Estimates, from a fitted model

Columns: ML-estimated formation enthalpy [eV/atom]; ML-estimated volume per atom [Å³]; ML-estimated indentation hardness [GPa]; ML-estimated Debye temperature [kelvin]; ML-estimated polycrystalline bulk modulus [GPa]
HfCd₂O₄ is -2.40 12.7 7.0 359 157
NaTlSe₂ is -0.66 26 0.75 159 25.1
Gd₂W₂O₇ is -2.87 12.7 10.1 408 164
LiAlZnGaN₃ is -0.87 10.6 11.3 635 147
Ca₃In₆NiH₂O₁₄ is -2.07 11.9 6.4 416 134
Na₂Ga₂Ag₂Te₅ is -0.53 29 1.22 148 26.2
SrSI₄ is -0.88 39 0.82 120 16.4
TcLi₂Cl₆ is -1.46 22 1.21 231 20.6
EuBr₃ (europium tribromide) (P6₃/m) is -2.04 30 0.90 152 25.2
InClO is -1.70 19.0 2.08 242 37.2
MgH₂Br₂O is -1.49 17.5 0.88 241 20.9
MnPt₄ is -0.28 14.9 2.16 265 233
Nb₄C₅ is -0.59 11.0 21.3 738 283
BiF is -1.38 21 1.15 151 46.1
Cu₈SnS₆ is -0.31 16.8 1.80 269 72
Y₅P₃ is -1.45 24 5.0 332 82